Task: estimate the ML-r2SCAN result for As3InN in Pm-3m (remark: probably metallic, and in good metals electrons carry most of the heat).
Answer: glass limit of κ_lat 0.765 W/(m K)

Q: What does ML-r2SCAN give for the Zr-Hf-Au compound ZrHfAu2 in P4/mmm (remark: probably metallic, and in good metals electrons carry most of the heat)?
A: The glass limit of κ_lat is 0.576 W/(m K).

Task: estimate the ML-r2SCAN result for Ba2CdSi2O7 in C2/c.
Answer: glass limit of κ_lat 0.91 W/(m K)

Q: What does ML-r2SCAN give for NbCr4Al in F-43m (remark: probably metallic, and in good metals electrons carry most of the heat)?
A: The glass limit of κ_lat is 1.48 W/(m K).

Q: What does ML-r2SCAN+rVV10 give for Ba2PtS4 (barium platinum sulfide) in P21/c?
A: The glass limit of κ_lat is 0.476 W/(m K).

Q: What does ML-r2SCAN+rVV10 give for Y6AuBi2 in P-62m (remark: probably metallic, and in good metals electrons carry most of the heat)?
A: The glass limit of κ_lat is 0.482 W/(m K).

Q: What does ML-r2SCAN give for ZrCoF7 (zirconium cobalt fluoride) in Cm?
A: The glass limit of κ_lat is 1.04 W/(m K).

Q: What does ML-r2SCAN give for La12Y2InGe18Pt24 in Pm (remark: probably metallic, and in good metals electrons carry most of the heat)?
A: The glass limit of κ_lat is 0.599 W/(m K).